# Predictions of a model fitted to DFT (not calculations)

When Sc2Pt/SiGe(110) is calculated with ML-r²SCAN, the interface energy is -0.07 J/m².
When monoclinic ScCr2Zn in C2 is calculated with ML-r²SCAN, the estimated band gap is 0.00 eV.